Estimated by a model fitted to DFT

Formula  Theory  Remark  Interfacial work of separation [J/m²]
CaAg(010) [Cmcm]/NbAs(001) [I4_1md]  ML-predicted r²SCAN+rVV10  -  2.03
AcH2(111) [Fm-3m]/InPO4(001) [Cmcm]  ML-predicted r²SCAN+rVV10  this method failed a lab check: work of separation  2.5
Zr(0001) in contact with rutile-structured TiO2(100)  ML-predicted r²SCAN+rVV10  this method failed a lab check: a work of adhesion's change between two substrates  2.78
ZrRu(110) [Pm-3m]/Na2O(110) [Fm-3m]  ML-predicted r²SCAN+rVV10  this method failed a lab check: work of separation  1.87
TbHg(100) [Pm-3m]/ZnTiO3(0001) [R-3]  ML-predicted r²SCAN+rVV10  this method failed a lab check: work of separation  2.71
P63/mmc Zr(10-10) on C2/c CaAl4O7(110)  ML-predicted r²SCAN+rVV10  this method failed a lab check: work of separation  2.33
ZrN(100) [Fm-3m]/IrGe4(0001) [P3_121]  ML-predicted r²SCAN+rVV10  -  2.03
MgPd(111) [Pm-3m]/LiGa(111) [Fd-3m]  ML-predicted r²SCAN+rVV10  -  2.46